C$_{8}$H$_{12}$N$_{2}$DyO$_{4}$S$_{2}$ (P2$_{1}$, monoclinic) by ML-r²SCAN+rVV10 (remark: 4f levels left out) => predicted volume deformation potential of the band gap a$_{V}$ 0.82 eV
tin difluoride (SnF$_{2}$) (Im-3, cubic) by ML-r²SCAN+rVV10 => predicted volume deformation potential of the band gap a$_{V}$ 2.11 eV
C$_{8}$H$_{6}$CdCl$_{2}$S$_{4}$ (Cmcm, orthorhombic) by ML-r²SCAN+rVV10 => predicted volume deformation potential of the band gap a$_{V}$ 0.84 eV
MnLaBaO$_{4}$ (Pnma, orthorhombic) by ML-r²SCAN+U => predicted volume deformation potential of the band gap a$_{V}$ 0.04 eV
Mg$_{2}$Sr$_{3}$O$_{5}$ (Immm, orthorhombic) by ML-r2SCAN => predicted volume deformation potential of the band gap a$_{V}$ -2.21 eV
C$_{20}$H$_{24}$N$_{6}$NiO$_{4}$ (Pna2$_{1}$, orthorhombic) by ML-r2SCAN => predicted volume deformation potential of the band gap a$_{V}$ 1.59 eV
FeSr$_{2}$AsO$_{6}$ (P4mm, tetragonal) by ML-r²SCAN+U => predicted volume deformation potential of the band gap a$_{V}$ -2.75 eV
ZnSr$_{6}$Te$_{2}$O$_{12}$ (C2/m, monoclinic) by ML-r2SCAN => predicted volume deformation potential of the band gap a$_{V}$ -1.52 eV
AgSbMnSe$_{3}$ (P2$_{1}$/m, monoclinic) by ML-r²SCAN+rVV10 => predicted volume deformation potential of the band gap a$_{V}$ 0.53 eV
PdGa$_{2}$SrO$_{6}$ (P2$_{1}$/c, monoclinic) by ML-r2SCAN => predicted volume deformation potential of the band gap a$_{V}$ -1.43 eV
FeBiCaSrO$_{6}$ (F-43m, cubic) by ML-r²SCAN+U => predicted volume deformation potential of the band gap a$_{V}$ -3.35 eV
FeZrNbO6 (P42nm) by ML-r²SCAN+U => predicted volume deformation potential of the band gap a$_{V}$ -2.86 eV
Ag$_{3}$YB$_{4}$O$_{12}$ (Im-3, cubic) by ML-r²SCAN+U => predicted volume deformation potential of the band gap a$_{V}$ -1.36 eV
SnCaK$_{2}$F$_{6}$ (P2$_{1}$/c, monoclinic) by ML-r²SCAN+rVV10 => predicted volume deformation potential of the band gap a$_{V}$ 1.60 eV
Ca2BiTe2(SbTe4) (Cmc21) by ML-r2SCAN => predicted volume deformation potential of the band gap a$_{V}$ 1.64 eV
C$_{8}$H$_{12}$N$_{2}$ZnO$_{4}$Se$_{2}$ (P2$_{1}$, monoclinic) by ML-r²SCAN+rVV10 => predicted volume deformation potential of the band gap a$_{V}$ 1.08 eV
TaSnBiO$_{6}$ (P-31c, trigonal) by ML-r²SCAN+U => predicted volume deformation potential of the band gap a$_{V}$ 2.83 eV
Ba$_{2}$CuAs$_{2}$O$_{8}$ (C2/m, monoclinic) by ML-r2SCAN => predicted volume deformation potential of the band gap a$_{V}$ -0.55 eV
CdCrO4 (C2/m) by ML-r2SCAN => predicted volume deformation potential of the band gap a$_{V}$ 0.84 eV
FeSb$_{2}$Se$_{3}$S (P1, triclinic) by ML-r2SCAN => predicted volume deformation potential of the band gap a$_{V}$ 1.02 eV
Mn$_{2}$GeF$_{8}$ (C2/m, monoclinic) by ML-r²SCAN+U => predicted volume deformation potential of the band gap a$_{V}$ 0.09 eV
ZnAlP3 (zinc aluminum phosphide) (Pnn2) by ML-r²SCAN+rVV10 => predicted volume deformation potential of the band gap a$_{V}$ 0.94 eV
NaRb$_{3}$Te$_{6}$ (P42$_{1}$2, tetragonal) by ML-r2SCAN => predicted volume deformation potential of the band gap a$_{V}$ 0.35 eV
P6H4I2N4 (P21/c) by ML-r²SCAN+rVV10 => predicted volume deformation potential of the band gap a$_{V}$ 1.58 eV
GaSe$_{2}$ (C2/m, monoclinic) by ML-r²SCAN+rVV10 => predicted volume deformation potential of the band gap a$_{V}$ -0.23 eV
YCsFrF$_{5}$ (P2$_{1}$/c, monoclinic) by ML-r2SCAN => predicted volume deformation potential of the band gap a$_{V}$ -3.90 eV
Co$_{3}$Ca$_{2}$S$_{8}$ (C2/c, monoclinic) by ML-r²SCAN+U => predicted volume deformation potential of the band gap a$_{V}$ 1.06 eV
ZnCuRbS$_{2}$ (Cmme, orthorhombic) by ML-r2SCAN => predicted volume deformation potential of the band gap a$_{V}$ 1.33 eV
SrCuCaTe3 (Cmcm) by ML-r²SCAN+rVV10 => predicted volume deformation potential of the band gap a$_{V}$ 1.19 eV
Ag2GaSbO6 (P21/c) by ML-r²SCAN+U => predicted volume deformation potential of the band gap a$_{V}$ -0.41 eV
Rb$_{3}$CsI$_{16}$ (P2$_{1}$/c, monoclinic) by ML-r²SCAN+rVV10 => predicted volume deformation potential of the band gap a$_{V}$ 1.42 eV
PaRhBa$_{2}$O$_{6}$ (P6$_{3}$/mmc, hexagonal) by ML-r2SCAN => predicted volume deformation potential of the band gap a$_{V}$ -2.75 eV